Calculated results with some random noise added

formula & symmetry & case & method & result \\
\hline
ZB GaAs & - & Si_Ga-Te_As pair & approximate HSE06 & binding energy of the pair in charge state +2 -0.41 eV \\
3C-SiC & F-43m & substitutional O on the C site next to one H atom in an interstitial position & approximate HSE06 & E_B (neutral) 2.87 eV \\